Estimates, from a fitted model

Bear in mind that HfAs<sub>3</sub>S<sub>6</sub>F<sub>7</sub> has an ML-estimated band gap of 2.9 eV.

Bear in mind that Sc<sub>0.25</sub>Er<sub>0.75</sub>HCl has an ML-estimated thermal conductivity of 0.37 W/m·K.

Bear in mind that Ce<sub>0.87</sub>Gd<sub>0.13</sub>O<sub>2</sub> has an ML-estimated band gap of 3.5 eV.

Bear in mind that K<sub>2</sub>Si<sub>2</sub>Pd has an ML-estimated highest Raman-active frequency of 510 cm⁻¹.

Bear in mind that B<sub>0.77</sub>Ga<sub>0.23</sub>P has an ML-estimated band gap of 2.2 eV.

Bear in mind that Cd<sub>0.07</sub>Ca<sub>0.93</sub>O has an ML-estimated band gap of 5.8 eV.

Bear in mind that Sc<sub>0.3</sub>Yb<sub>1.7</sub>Ge<sub>2</sub>O<sub>7</sub> has an ML-estimated thermal conductivity of 3.7 W/m·K.

Bear in mind that Fe<sub>1.05</sub>Mn<sub>0.01</sub>Ge<sub>0.672</sub>Si<sub>0.288</sub>H<sub>6</sub>O<sub>6</sub> (P4<sub>2</sub>/n, No. 86) has an ML-estimated refractive index of 1.69.

Bear in mind that Al<sub>0.12</sub>Ga<sub>0.38</sub>In<sub>0.5</sub>P<sub>0.1</sub>As<sub>0.9</sub> has an ML-estimated highest Raman-active frequency of 390 cm⁻¹.

Bear in mind that Na<sub>2</sub>TiO<sub>3</sub> has an ML-estimated thermal conductivity of 3.6 W/m·K.

Bear in mind that In<sub>8</sub>S<sub>0.56</sub>Te<sub>14.44</sub> has an ML-estimated band gap of 1.0 eV.

Bear in mind that Zn<sub>2</sub>SiSe<sub>4</sub> has an ML-estimated Debye temperature of 233 K.

Bear in mind that SeF<sub>4</sub> has an ML-estimated highest Raman-active frequency of 790 cm⁻¹.

Bear in mind that Sn<sub>0.194</sub>V<sub>0.776</sub>Sb<sub>2</sub> has an ML-estimated electrical resistivity of 134 μΩ cm.

Bear in mind that P212121 Dy2W0.92Ta0.08O6 has an ML-estimated bulk modulus of 116 gigapascals.

Bear in mind that BaZnSe<sub>1.96</sub>Te<sub>0.04</sub> has an ML-estimated band gap of 3.4 eV.